Approximate values: calculated results with some random noise added.

For a system consisting of the Si-Cl pair (SiZr–ClO) in baddeleyite (ZrO$_2$) (remark: the host may rearrange around Cl_O–Si_Zr(+3)), the approximate PBE0 (+/3+) defect level above the top of the valence band is 1.02 eV.
As for the InP/ZnSeTe (62.5% Te) interface (substrate: InP(110)), the VBM of the first layer relative to the second layer with approximate HSE06 with spin–orbit coupling comes out at about -0.14 eV.
The table lists the approximate r2SCAN (−/0) defect level above the top of the valence band for the vacancy-B pair (VO–BMg) in MgO (remark: B_Mg–v_O can rearrange into a lower defect) as about 5.0 eV.
Result for GaS on BiI3, approximate r2SCAN+rVV10 with HSE06 band edges level, CBM of the top layer relative to the bottom layer: about 0.74 eV.
The pairing energy for neutral defects (positive = bound) that approximate HSE06 assigns to S on N's site next to a vacancy of N in BN (F-43m) (remark: S_N–v_N(0) can rearrange into a lower defect; S_N–v_N can rearrange into a lower defect; v_N can rearrange into a lower defect) is 3.38 eV.
Note that the approximate r2SCAN metastable (3−/2−) defect level above the top of the valence band for the Ta-La pair (TaHf–LaZr) in ordered Hf$_{0.5}$Zr$_{0.5}$O$_2$ (Pc, #7, chemically ordered alloy) is about 4.52 eV.
